Output of a DFT surrogate for known or invented materials (not calculations).

crystal & symmetry & method & predicted VBM–CBM gap [eV] \\
\hline
HgSH & P21/c & ML-HSE06 & 2.5 \\